This document contains no calculations or measurements, only machine-learned estimates of what each named method would give. Some random noise has been added.

The ML-HSE06 pair dissociation energy (energy needed to split the neutral pair into isolated neutral defects) for a single Na interstitial immediately neighbouring substitutional Pd on the Ge site in germanium is 1.1 eV.
In ML-r2SCAN, the segregation energy per atom (most stable interface position minus a position inside the semiconductor) associated with Al at an interstitial site sitting between the WGe2 film and the Si(111) surface (remark: an idealized interface) is -2.31 eV.
ML-HSE06 binding energy (neutral pair relative to its separate neutral parts, positive if bound) for the first-neighbour pair formed by one Au atom in an interstitial position and W at a site normally held by Zn in InGaZnO4: 1.1 eV.
Based on ML-HSE06, the pairing energy (isolated neutral defects minus neutral pair, positive if bound) for La substituting for Si in the first coordination shell of Cl on the Si sublattice in Si (Fd-3m) is estimated at 3.53 eV.
In the case of Sr substituting for Si and substitutional Sn on neighbouring sites in silicon, the complex binding energy (sum of the two neutral formation energies minus that of the neutral pair) from ML-HSE06 is about 0.5 eV.
Modelling germanium with W occupying one Ge site sitting right next to a substitutional B atom with ML-HSE06, one finds that the binding energy (neutral pair relative to its separate neutral parts, positive if bound) is 0.39 eV.
System: the interface between In(101) and δ-MoN-type MoN(0001) containing an amount of Cl equivalent to 0.92 ML (remark: not checked against measurements); functional: ML-r2SCAN; relaxed separation energy per unit area: 0.7 J/m2.
For a single H atom replacing O with the Co interstitial as its nearest neighbour in rhombohedral LaAlO3, the ML-HSE06 binding energy (cost of moving the two defects far apart, all species neutral) is 3.2 eV.
Density functional theory with ML-r2SCAN+rVV10 puts the relaxed separation energy per unit area for a film of Cr(110) on VN(110) (rock salt structure) with 7.0 atoms of Cl per square nanometre at the interface (remark: this method has passed no lab check, and failed one on pairs that react) at 0.7 J/m².
According to ML-HSE06, the complex binding energy (sum of the two neutral formation energies minus that of the neutral pair) for the first-neighbour pair formed by Li on the In sublattice and the Ca-on-In substitution in In0.5Ga0.5As, with In and Ga in alternate (001) planes (the real alloy is mostly random) equals 0.4 eV.
For substitutional Ga at the buried interface of PtGa2-covered Si(111) (remark: an idealized interface), we find the ML-r2SCAN solute segregation energy (energy with the dopant at its preferred interface site less that with it in the semiconductor) to be about -1.0 eV.
